Surrogate-model predictions

Task: estimate the estimated HSE06 result for an extra, interstitial oxygen atom beside a hafnium vacancy in m-HfO2.
Answer: binding energy (positive if they attract) (v_Hf(-2) + O_i(0) → v_Hf–O_i(-2)) 2.07 eV

Q: What does estimated HSE06 give for Ta on Al's site next to a vacancy of Al in wurtzite AlN (P63mc)?
A: The pair binding energy (Ta_Al(+2) + v_Al(-1) → Ta_Al–v_Al(+1)) is 2.03 eV.